Neural-network predictions for possibly hypothetical materials (not calculations)

[ML-r2SCAN] ZnTe(110)/MoNi3 interface: interface energy = 1.26 J/m²
[ML-r2SCAN] InAs(110)/YRh interface: interface energy = -0.42 J/m²
[ML-r2SCAN] ZnO(000-1)/Er5Ga3 interface: interface energy = -5.97 J/m²
[ML-r2SCAN] GaSb(110)/ScPd2Ga interface: interface energy = 0.46 J/m²
[ML-r2SCAN] CdTe(001)/Nb3Ir interface: interface energy = 1.08 J/m²
[ML-r2SCAN] TiSe on CdSe(0001): interface energy = 0.07 J/m²
[ML-r2SCAN] GaP(001)/MgAg interface: interface energy = 0.56 J/m²
[ML-r2SCAN] V3Si on ZnSe(001): interface energy = 0.94 J/m²
[ML-r2SCAN] Cd2SeTe(001)/YRh interface: interface energy = -0.63 J/m²
[ML-r2SCAN] ZnTe(001)/Nb6C5 interface: interface energy = 1.30 J/m²
[ML-r2SCAN] InGaP2(110)/Yb interface: interface energy = -2.62 J/m²
[ML-r2SCAN] c-BN(110)/ScSe interface: interface energy = 2.59 J/m²
[ML-r2SCAN] Cd2SeTe(110)/VNi3 interface: interface energy = 1.18 J/m²
[ML-r2SCAN] β-Ga2O3(-201)/LaPt5 interface: interface energy = 0.59 J/m²
[ML-r2SCAN] In2AsP(110)/TiB2 interface: interface energy = 2.08 J/m²
[ML-r2SCAN] GaAs(001)/MgB2 interface: interface energy = 0.70 J/m²
[ML-r2SCAN] In2AsP(001)/ZrVSi interface: interface energy = -0.27 J/m²
[ML-r2SCAN] InAs(110)/YCu2 interface: interface energy = -0.82 J/m²
[ML-r2SCAN] CdTe(001)/ScCu2Ga interface: interface energy = -0.12 J/m²
[ML-r2SCAN] FeB4 on c-BN(001): interface energy = 4.08 J/m²
[ML-r2SCAN] AlN(10-10)/LaSi2 interface: interface energy = 1.48 J/m²
[ML-r2SCAN] ZnTe(110)/Na interface: interface energy = -2.56 J/m²
[ML-r2SCAN] AlN(000-1)/VPt3 interface: interface energy = 1.84 J/m²
[ML-r2SCAN] Si(001)/Ni2B interface: interface energy = 0.47 J/m²
[ML-r2SCAN] TaAl3 on Si(111), with segregated Y: interface energy = 0.76 J/m²
[ML-r2SCAN] GaP(001)/NbC interface: interface energy = 0.67 J/m²
[ML-r2SCAN] GaSb(110)/RhSi interface: interface energy = 0.92 J/m²
[ML-r2SCAN] Si(001)/PdSn3 interface, with P segregated at the interface: interface energy = 0.61 J/m²
[ML-r2SCAN] CdS(000-1)/V2Ga5 interface: interface energy = 0.78 J/m²
[ML-r2SCAN] InGaAs2(110)/VPt interface: interface energy = 0.89 J/m²
[ML-r2SCAN] Hf5Si3 on InAlAs2(110): interface energy = 0.69 J/m²
[ML-r2SCAN] Ge(001)/Ti5Ge3 interface: interface energy = 0.92 J/m²